Estimates from a network trained on simulations for materials that may not exist (not simulated directly)

When Pd6Ag2B in Fm-3m is calculated with ML-r2SCAN meta-GGA, the shear modulus is 41.2 GPa.
We ran ML-r2SCAN meta-GGA on orthorhombic Au5Pt3Pd18Ag10 in Cmmm, orthorhombic and found that its estimated band gap is 0.00 eV.
When the (0001) surface of SrMn4O8 in R-3m is calculated with ML-r2SCAN meta-GGA, the ionization potential (IP) is 2.02 eV.
We ran ML-HSE06, on the structure from r2SCAN+rVV10 on Al3GaSb4 in P3c1 and found that its ion-clamped dielectric constant from the HSE06 hybrid functional is 10.8.